Properties predicted by machine learning for materials that may not exist (not calculations).

Calculations on TiO2(101) [P42/mnm]/RuGa2(111) [Fddd] with ML-r²SCAN+rVV10 with HSE06 band edges yield a valence offset (film less substrate) of -3.14 eV.
With ML-r2SCAN, we obtain for SrCaMgTi2O8 (Pc) (at 300 K) an isotopically pure lattice thermal conductivity of 2.45 W/(m K).
With ML-r2SCAN, we obtain for Ir3Zr deposited on amorphous Al2O3 (remark: a learned potential made the glass) a unrelaxed work of separation of 2.33 J/m².
With ML-r2SCAN, we obtain for the (010) facet of Au5Pd6La (Immm, #71) an adsorption energy of F by r2SCAN of -0.52 eV.